Estimates for ideal, clean interfaces

I4/mmm In(110) on Fm-3m Rb2Se(111) by ML-estimated r²SCAN+rVV10 (remark: this method failed a lab check: work of separation) -> work of interfacial separation 0.47 J m⁻²
cubic BP(110) covered by orthorhombic Sr2Nb2O7(010) by ML-estimated r²SCAN+rVV10 -> work of interfacial separation 0.4 J m⁻²
CrB-type TaB(111) covered by orthorhombic PdGe(101) by ML-estimated r²SCAN+rVV10 -> work of interfacial separation 3.2 J m⁻²
hexagonal Ru(0001) covered by B2 TmTl(100) by ML-estimated r²SCAN+rVV10 -> work of interfacial separation 3.82 J m⁻²
orthorhombic GeS(100) covered by chalcopyrite-type CuPN2(101) by ML-estimated r²SCAN+rVV10 -> work of interfacial separation 1.18 J m⁻²
rhombohedral Ni3S2(01-12) covered by pyrochlore Bi2Ir2O7(110) by ML-estimated r²SCAN+rVV10 -> work of interfacial separation 2.39 J m⁻²
Rh(001) bonded to wurtzite-type AlN(11−20) by ML-estimated r²SCAN+rVV10 (remark: this method failed its lab check) -> work of separation (WoS) 2.7 J m⁻²
Nowotny–Juza LiZnP(110) covered by body-centered cubic Li(110) by ML-estimated r²SCAN+rVV10 (remark: this method failed a lab check: work of separation) -> work of interfacial separation 1.1 J m⁻²
tetragonal CoGa3(001) covered by B32 LiGa(100) by ML-estimated r²SCAN+rVV10 -> work of interfacial separation 2.41 J m⁻²
I4/mmm HfH2(101) on Im-3m Na(100) by ML-estimated r²SCAN+rVV10 -> work of interfacial separation 0.75 J m⁻²
bcc Cr(100) covered by monoclinic TaSb2(10-1) by ML-estimated r²SCAN+rVV10 -> work of interfacial separation 2.28 J m⁻²
Fm-3m HoTe(100) on P4/mmm MnAl(001) by ML-estimated r²SCAN+rVV10 -> work of interfacial separation 1.95 J m⁻²